Surrogate-model predictions

Within ML-predicted r2SCAN+rVV10, tetragonal Ba₂Nb₅O₉(001) covered by cubic YPt₃(111) is found to have a work of separation of 1.8 J m-2. Within ML-predicted r2SCAN+rVV10, cubic YbHg(110) covered by hexagonal Ru(101̄0) is found to have a work of separation of 3.3 J m-2. P42/mnm TaO2(100) on P3121 AlAsO4(01-12) was studied in ML-predicted r2SCAN+rVV10 (remark: this method failed a lab check: work of separation), where its work of separation equals 1.8 J m-2. P42/mnm MoO2(101) on Pm-3m CoAl(110) was studied in ML-predicted r2SCAN+rVV10, where its work of separation equals 2.6 J m-2. cubic ScN(100) covered by rhombohedral GaF₃(011̄2) was studied in ML-predicted r2SCAN+rVV10, where its work of separation equals 0.9 J m-2. Fd-3m TiW(110) [bcc (110)] on Fddd TiGe2(010) was studied in ML-predicted r2SCAN+rVV10, where its work of separation equals 3.4 J m-2. CsCl-type LiTl(110) covered by fluorite-type PrH₂(111) was studied in ML-predicted r2SCAN+rVV10, where its work of separation equals 1.1 J m-2. Within ML-predicted r2SCAN+rVV10, orthorhombic TiSi(110) covered by hexagonal MoC(101̄1) is found to have a work of separation of 3.8 J m-2. Within ML-predicted r2SCAN+rVV10, trigonal La₂O₃(0001) covered by bcc Nb(110) (remark: this method failed a lab check: work of separation) is found to have a work of separation of 1.6 J m-2. Within ML-predicted r2SCAN+rVV10, cubic AlP(100) covered by tetragonal BaTiO₃(100) is found to have a work of separation of 1.9 J m-2. tetragonal WSi₂(001) covered by cubic Nb₃Pt(100) was studied in ML-predicted r2SCAN+rVV10, where its work of separation equals 4.5 J m-2. Within ML-predicted r2SCAN+rVV10, cubic CoSi₂(111) covered by L10 NbIr(101) is found to have a work of separation of 4.1 J m-2. Within ML-predicted r2SCAN+rVV10, P6/mmm SrPd5(10-10) on P63/mmc Be(0001) is found to have a work of separation of 3.6 J m-2. Within ML-predicted r2SCAN+rVV10, Zn(0001) on BaF2(111) (fluorite structure) (remark: this method failed a lab check: a work of adhesion's change between two substrates) is found to have a work of separation of 0.4 J m-2. P6/mmm VB2(10-12) on R-3m CdCN2(11-20) was studied in ML-predicted r2SCAN+rVV10 (remark: this method failed a lab check: work of separation), where its work of separation equals 1.7 J m-2. hexagonal ZnS(0001)A covered by orthorhombic BaZnOS(001) was studied in ML-predicted r2SCAN+rVV10, where its work of separation equals 0.8 J m-2. Within ML-predicted r2SCAN+rVV10, antifluorite K₂Te(110) covered by hexagonal NbSi₂(101̄0) (remark: this method failed a lab check: work of separation) is found to have a work of separation of 0.9 J m-2. cubic HfRu(100) covered by B2 TbMg(100) was studied in ML-predicted r2SCAN+rVV10, where its work of separation equals 3.8 J m-2. WSi-terminated W₅Si₃(110) covered by Cu(111) was studied in ML-predicted r2SCAN+rVV10 (remark: this method has passed no lab check, and failed one on pairs that react), where its work of separation equals 3.8 J m-2. hexagonal Hf(101̄1) covered by tetragonal V₃B₂(110) was studied in ML-predicted r2SCAN+rVV10, where its work of separation equals 4.9 J m-2. Within ML-predicted r2SCAN+rVV10, cubic Na₂Se(111) covered by tetragonal Cu₂HgGeS₄(103) is found to have a work of separation of 0.4 J m-2. orthorhombic BaAu₂P₄(001) covered by AuCu3-type TmIn₃(110) was studied in ML-predicted r2SCAN+rVV10 (remark: this method failed a lab check: work of separation), where its work of separation equals 1.8 J m-2. Within ML-predicted r2SCAN+rVV10, P-62m TaN(10-10) on R-3m Ba3V2O8(0001) (remark: this method failed a lab check: work of separation) is found to have a work of separation of 2.3 J m-2. orthorhombic P(010) covered by tetragonal CuAu(101) was studied in ML-predicted r2SCAN+rVV10 (remark: this method failed a lab check: work of separation), where its work of separation equals 1.1 J m-2.